FeSiWO6 (P4_2nm, #102)
functional: ML-r²SCAN+U
me*: 3.4 m0

Dy4Tl4I12BrCl3 (Pc, #7)
functional: ML-r²SCAN+rVV10
me*: 1.59 m0

Zn3Fe2Si3O12 (Ia-3d, #230)
functional: ML-r²SCAN+U
me*: 18.7 m0

CsPuSbO6 (Imma)
functional: ML-r²SCAN
me*: 2.72 m0

Mn3Cr2Ru3O12 (Ia-3d)
functional: ML-r²SCAN+U
me*: 4.1 m0

CoAlS3 (Pna21)
functional: ML-r²SCAN+rVV10
me*: 1.92 m0

KSr4(InO3)3 (Ama2, #40)
functional: ML-r²SCAN
me*: 0.38 m0

BeV2Fe9O26 (Cm, #8)
functional: ML-r²SCAN+U
me*: 7.9 m0

Sr4Mn3HfO12 (R-3m, #166)
functional: ML-r²SCAN+U
me*: 3.6 m0

CsMgAl2AgAu2S6 (Cmme, #67)
functional: ML-r²SCAN+rVV10
me*: 0.48 m0

Lu6Ti2Mn9Si9O39 (P-1, #2)
functional: ML-r²SCAN+U
me*: 15.4 m0

Cs2Li2UO4 (C2/m, #12)
functional: ML-r²SCAN
me*: 3.0 m0